Q: What does ML-r²SCAN+rVV10 with HSE06 band edges give for the Si vacancy in GaCa2SiN (P21/m, No. 11) (remark: further charges may be stable)?
A: The (1+/0) thermodynamic transition level above the valence band edge is 0.31 eV.